# Output of a DFT surrogate for materials that may not exist (not calculations)

Compound & Symmetry & Theory & Result \\
\hline
Ca$_2$Sr$_3$As$_3$ & P6$_3$/mcm, hexagonal & ML-r2SCAN+rVV10 & formation energy with spin-orbit coupling -1.30 eV/atom \\
La3Zn2Au2Si4 & Immm & ML-r²SCAN & cohesive energy with spin-orbit coupling 4.42 eV/atom \\